Provenance: each value below was estimated by a machine-learned model emulating the named method, and none was calculated or measured. Some random noise has been added.

Modelling Ag(111) in contact with Zr-terminated ZrB2(0001) (aluminium diboride structure) across an interface containing an amount of H equivalent to 3/4 ML (remark: not checked against measurements) with estimated DFT-r2SCAN, one finds that the relaxed work of separation (cost per unit area of detaching the film, with the impurity on the more favourable face) is 1.18 J/m^2.
The estimated r2SCAN+rVV10 relaxed work of adhesion for the TiN(001)/PtSi(011) (MnP structure) interface with 11.1 atoms of Ti per square nanometre (remark: this method has passed no lab check, and failed one on pairs that react) is about 3.7 J/m^2.
In estimated r2SCAN+rVV10, the relaxed work of separation (impurity left on the energetically preferred surface) associated with Ca(111) bonded to ScB2(10-11) (aluminium diboride structure) with 0.89 ML of S in between (remark: this method has passed no lab check, and failed one on pairs that react) is about 1.37 J/m^2.
Result for a layer of NiAl(110) on a substrate of VSi2(11-21) (C40 structure) with a sheet density of 1.0e15 Cl atoms per cm² sandwiched between them (remark: this method has passed no lab check, and failed one on pairs that react), estimated r2SCAN+rVV10 level, relaxed work of adhesion: about 1.1 J/m^2.
Using estimated r2SCAN+rVV10, we find that the impurity-modified work of separation for Au(111) on WO3(001) (monoclinic tungsten trioxide structure) with 9.2 atoms/nm² of S trapped beneath the film (remark: this method failed a lab check: a work of adhesion's change between two substrates) is about 0.3 J/m^2.
The short answer is that the estimated r2SCAN+rVV10 relaxed work of adhesion for the Ag(111)/MoB(110) (α-MoB structure) interface with B at 4.5 atoms per nm² (remark: this method has passed no lab check, and failed one on pairs that react) is 2.6 J/m^2.
What does estimated r2SCAN+rVV10 give for the work of separation (relaxed separated slabs minus the joined interface, per unit area, with the impurity on its preferred side) of Al3Sc(111)/ZrC(001) (rock salt structure) with an amount of P equivalent to 1/3 ML between film and substrate (remark: this method has passed no lab check, and failed one on pairs that react)? about 1.7 J/m^2.
For Pb(111) bonded to AlPO4(10-12) (berlinite structure) with an amount of B equivalent to 1 ML in between (remark: this method failed a lab check: a work of adhesion's change between two substrates), the estimated r2SCAN+rVV10 relaxed separation work is about 0.23 J/m^2.
If estimated DFT-r2SCAN is used for the TiAl(101)/NiSi2(111) (fluorite structure) interface after the addition of 5.0 atoms/nm² of S (remark: not checked against measurements), the resulting work of adhesion (energy per area to part the interface into relaxed surfaces, leaving the impurity where the energy is lower) is about 0.3 J/m^2.
Property: work of adhesion (energy per area to part the interface into relaxed surfaces, leaving the impurity where the energy is lower); system: Ir(111) on LaPO4(001) (monazite structure) with B at 0.57 monolayer coverage between them (remark: this method failed a lab check: a work of adhesion's change between two substrates); estimated r2SCAN+rVV10 value: about 1.0 J/m^2.
Here the work of separation (relaxed separated slabs minus the joined interface, per unit area, with the impurity on its preferred side) for the Rh(001)/La2SiO5(-101) (X1 oxyorthosilicate structure) interface with 9.0e14 atoms/cm² of S (remark: this method failed a lab check: a work of adhesion's change between two substrates) is given by estimated r2SCAN+rVV10 as about 0.4 J/m^2.
Result for a layer of Be(0001) on a substrate of B-terminated NbB2(0001) (aluminium diboride structure) with Al impurities at 1.2e15 cm⁻² sandwiched between them (remark: this method has passed no lab check, and failed one on pairs that react), estimated r2SCAN+rVV10 level, relaxed work of separation: about 3.1 J/m^2.
